ML estimates for known or invented materials:

[ML-hybrid DFT (HSE06)] Cs4K2LaPrF12 in P21/c (remark: 4f levels left out): predicted band gap = 8.14 eV
[ML-hybrid DFT (HSE06)] In2Zn3Al2O9 in P-1, #2: predicted band gap = 3.55 eV
[ML-hybrid DFT (HSE06)] VSrRbSe4 in P2_1/m, #11: predicted band gap = 1.88 eV
[ML-DD-r2SCANH with spin-orbit coupling] CrGe4Te3Se6 in P1, #1: predicted band gap = 0.99 eV